ML-r²SCAN+U and HSE06 gives manganese titanate-II an ion-clamped dielectric constant of 5.3.

ML-r²SCAN+rVV10 predicts that Ir(111) on MoO2(010) (tugarinovite structure) (remark: this method failed a lab check) has a separation work of 1.5 J/m2.

ML-r²SCAN+rVV10 predicts that amorphous (Lu2O3)0.307(SiO2)0.601(HfO2)0.092 (remark: a learned potential made the glass) has a per-atom formation energy of -3.4 eV per atom.

ML-DFT (r2SCAN) predicts that Ba3Fe on amorphous HfSiO4 (remark: a learned potential made the glass; this method failed a lab check) has an EWF of 3.6 eV.

ML-r²SCAN+rVV10 predicts that the Li3TeO3(OH) homobilayer (remark: this method failed a lab check) has a work of adhesion (Wad) of 0.29 J/m2.

ML-r²SCAN+rVV10 with HSE06 band edges predicts that S_i in Sr6TeS5 (space group C2/m) (remark: further charges may be stable) has a (0/+) donor level above the valence band of 0.2 eV.

ML-DFT (r2SCAN) predicts that the nickel titanium oxide NiTi7O16 (space group P2/c) has a conduction-band effective mass of 4 mₑ.

ML-DFT (r2SCAN) predicts that the zirconium titanium oxide ZrTiO (space group Cmcm) has a ΔHf of -1.9 eV per atom.

ML-DFT (r2SCAN) predicts that Ca4GeAs (space group P4/mmm) has an estimated energy gap of 0.0 eV.

ML-r²SCAN, quasi-harmonic to first order gives Ni5O4S (space group P63/mmc) an αV/3 at 300 K (r2SCAN) of 11 ppm/K.

ML-r²SCAN+rVV10 gives Pnma CaTiO3(010) on P63/mmc WSe2(0001) (remark: this method failed a lab check) an ideal work of separation (W_sep) of 0.5 J/m2.

ML-DFT (r2SCAN) predicts that a crystalline VC/Al2O3 stack (remark: a learned potential made the glass) has an ideal work of separation with unrelaxed surfaces of 0.8 J/m2.

ML-DFT (r2SCAN) predicts that the titanium selenide Ti4Se3 (space group I-43d) has an electrical resistivity at 300 K of 137 micro-ohm cm.

ML-r²SCAN with HSE06's shift gives amorphous Ge77In15Al8 oxide (remark: a learned potential made the glass; this method failed a lab check) an estimated Tauc gap of 4.0 eV.

ML-DFT-PBEsol gives the hafnium tantalum oxide Hf3TaO (space group I4/mmm) a compression modulus of 166 GPa.

ML-r²SCAN with HSE06's shift predicts that amorphous In29Ge8Sb8Te55 (remark: a learned potential made the glass; this method failed a lab check) has an estimated Tauc gap of 0.7 eV.

ML-r²SCAN+rVV10 gives amorphous Ge22As8Se70 (remark: a learned potential made the glass) a gravimetric density of 4.2 g/cc.

ML-DFT (r2SCAN) predicts that the scandium gallium fluoride Sc2GaF9 (space group P-3m1) has a conduction-band effective mass of 7 mₑ.

ML-RPBE predicts that the ordered Sn0.5Si0.5Te2(010) surface (space group Cmc21) has a ΔE_H (RPBE) of 0.7 eV.

ML-r²SCAN+rVV10 predicts that Pb (111)/O-terminated PtCoO2 (0001) (remark: this method failed a lab check) has a separation work of 2.1 J/m2.

ML-DFT (r2SCAN) gives intermetallic Hf3Sc4Ti3Zn8 (space group P-3m1) a ΔHf of -0.3 eV per atom.

ML-DFT (r2SCAN) predicts that ZrNbTe2Rh9 (space group P63/mmc) has a ΔHf of -0.5 eV per atom.

ML-r²SCAN+rVV10 with HSE06 band edges gives a cubic ZnSe (100)/hexagonal WSe2 (0001) stack a valence band lineup (ZnSe measured from WSe2) of 0.0 eV.

ML-r²SCAN+rVV10 gives amorphous (ZnO)0.332(SnO2)0.332(HfO2)0.267(In2O3)0.07 (remark: a learned potential made the glass) a tensile modulus of 121 GPa.